{"formula": "K3MgSc5Te4Se6", "sg": "P-1", "xc": "ML-r²SCAN", "clamped-ion permittivity ε∞ computed with the r2SCAN functional": 6.93}
{"formula": "PtSe", "sg": "P42/mmc", "case": "(101) surface, from the bulk band edges", "xc": "ML-HSE06", "ionization potential [eV]": 6.03}
{"formula": "junction between In0.5625Al0.4375As and In0.1875Al0.8125As0.5625Sb0.4375, strained to InAs (001)", "xc": "ML-HSE06 + SOC", "remark": "this method failed a lab check", "valence band step from In0.1875Al0.8125As0.5625Sb0.4375 to In0.5625Al0.4375As [eV]": -0.15}
{"formula": "Ca2ZnAsN", "sg": "Fmmm", "xc": "ML-HSE06", "estimated electronic band gap [eV]": 0.94}